| formula | symmetry | case | theory | result |
|---|---|---|---|---|
| SrCa2Pt2 | P4/mbm, no. 127 | - | ML-r2SCAN meta-GGA | cohesive energy per atom 4.3 eV atom⁻¹ |
| PaTiO4 | P-1 | at 300 K | ML-r2SCAN meta-GGA | phonon frequency at which cumulative κ_lat reaches 50% of the total 60 cm-1 |
| Cs3Er2Ga3Ru6O24 | Ima2 | - | ML-r2SCAN meta-GGA | electron effective mass along c 3 mₑ |
| K3Gd2InCl5F6 | P21/c | - | ML-HSE06 hybrid DFT | bandgap calculated with spin–orbit coupling (SOC) 1.6 eV |
| Ca3AsHf3Sn2 | P-62m, no. 189 | - | ML-r2SCAN meta-GGA | universal anisotropy index A^U 0.4 |
| FePtIn2 | Aea2, no. 41 | - | ML-r2SCAN meta-GGA | cohesive energy with SOC 3.8 eV atom⁻¹ |
| Na3GdCa2O6 | C2/m, no. 12 | 300 K | ML-r2SCAN meta-GGA | phonon frequency at which cumulative κ_lat reaches 90% of the total 192 cm-1 |
| HgZn2Se3 | Imm2, no. 44 | - | ML-r²SCAN+rVV10 and r²SCAN | maximum k_t² 0.4 % |